Calculated results with some random noise added

{"formula": "ordered ferroelectric Hf0.5Zr0.5O2", "case": "fluorine hopping between interstitial positions, charge state -1", "xc": "approximate r2SCAN", "migration barrier (along [0 0 1]) [eV]": 0.87}
{"formula": "beta-gallium(III) oxide", "case": "magnesium-magnesium pair (Mg_Ga–Mg_Ga)", "xc": "approximate HSE06", "transition level above valence band (+1/0) [eV]": 0.54}
{"formula": "h-boron nitride", "sg": "P6_3/mmc, No. 194", "case": "vacancy-oxygen pair (v_B–O_N)", "xc": "approximate HSE06", "transition level above valence band (0/-1) [eV]": 2.12}
{"formula": "HfO2", "sg": "Pca21", "case": "interstitial H next to interstitial O", "xc": "approximate HSE06", "transition level above valence band (-1/-3) [eV]": 4.61}